Surrogate-model predictions

| Formula | Theory | Remark | Result |
|---|---|---|---|
| Cu2SnTe3 (010) (Imm2)/Rh (100) (Fm-3m) | ML-estimated r²SCAN+rVV10 | - | interface separation energy 2.5 J m-2 |
| YZn (111) (Pm-3m)/ZrO2 (001) (P42/nmc) | ML-estimated r²SCAN+rVV10 | this method failed a lab check: work of separation | interface separation energy 1.64 J m-2 |
| P42/mnm MoO2(100) on P4/mmm Ba2Nb5O9(001) | ML-estimated r²SCAN+rVV10 | - | interface separation energy 1.88 J m-2 |
| Na (110) (Im-3m)/Y3Ge5 (001) (Fdd2) | ML-estimated r²SCAN+rVV10 | - | interface separation energy 1.01 J m-2 |
| Pd4Se (001) (P-421c)/MgSe (100) (Fm-3m) | ML-estimated r²SCAN+rVV10 | this method failed a lab check: work of separation | interface separation energy 1.58 J m-2 |
| Co (110) (Fm-3m)/CsPbBr3 (100) (Pm-3m) | ML-estimated r²SCAN+rVV10 | this method failed a lab check: work of separation | interface separation energy 1.34 J m-2 |
| LaRh (010) (Cmcm)/Li3Sb (100) (Fm-3m) | ML-estimated r²SCAN+rVV10 | this method failed a lab check: work of separation | interface separation energy 1.15 J m-2 |
| Y-terminated YB2 (0001)–In (101) interface | ML-estimated r²SCAN+rVV10 | this method has passed no lab check, and failed one on pairs that react | work of interfacial separation per unit area 2.13 J m-2 |
| Sn (101) (I41/amd)/TiS3 (101) (P21/m) | ML-estimated r²SCAN+rVV10 | this method failed a lab check: work of separation | interface separation energy 0.47 J m-2 |
| Pd7Se2 (10-1) (P21/c)/LaSn3 (100) (Pm-3m) | ML-estimated r²SCAN+rVV10 | - | interface separation energy 2.56 J m-2 |
| Cmcm CrB(010) on I-42d AgGaS2(101) | ML-estimated r²SCAN+rVV10 | this method failed a lab check: work of separation | interface separation energy 2.39 J m-2 |
| Pd3Te2 (010) (Cmcm)/Si3Ge (112) (P-4m2) [diamond structure (110)] | ML-estimated r²SCAN+rVV10 | this method failed a lab check: work of separation | interface separation energy 1.88 J m-2 |
| P63/mmc AlTi4N3(0001) on P63/mmc Ru(10-10) | ML-estimated r²SCAN+rVV10 | - | interface separation energy 6.18 J m-2 |
| Ru (0001) (P63/mmc)/Si2N2O (110) (Cmc21) | ML-estimated r²SCAN+rVV10 | this method failed a lab check: work of separation | interface separation energy 2.38 J m-2 |
| Cu3Sn (100) (Pmmn)/Ir2Si (001) (Pnma) | ML-estimated r²SCAN+rVV10 | - | interface separation energy 2.99 J m-2 |
| RuAl2 (111) (Fddd)/Mg2Si (110) (Fm-3m) | ML-estimated r²SCAN+rVV10 | - | interface separation energy 1.83 J m-2 |
| TiTc (110) (Pm-3m)/W (110) (Im-3m) | ML-estimated r²SCAN+rVV10 | - | interface separation energy 6.81 J m-2 |
| YMg (100) (Pm-3m)/NbP (001) (I41md) | ML-estimated r²SCAN+rVV10 | - | interface separation energy 3.17 J m-2 |
| P-3m1 PdTe2(0001) on P63/mmc Na3Sb(10-10) | ML-estimated r²SCAN+rVV10 | this method failed a lab check: work of separation | interface separation energy 0.53 J m-2 |
| Bi (01-12) (R-3m)/ZrN (100) (Fm-3m) | ML-estimated r²SCAN+rVV10 | - | interface separation energy 1.37 J m-2 |
| Nb5Se4 (100) (I4/m)/LaRh (111) (Cmcm) | ML-estimated r²SCAN+rVV10 | - | interface separation energy 1.13 J m-2 |
| TaP (001) (I41md)/ZrTe2 (0001) (P-3m1) | ML-estimated r²SCAN+rVV10 | - | interface separation energy 2 J m-2 |
| Ti2O (0001) (P-3m1)/ZnS (0001)A (P63mc) | ML-estimated r²SCAN+rVV10 | this method failed a lab check: work of separation | interface separation energy 2.43 J m-2 |
| MgAu (110) (Pm-3m)/LaGaO3 (100) (Pnma) | ML-estimated r²SCAN+rVV10 | this method failed a lab check: work of separation | interface separation energy 1.53 J m-2 |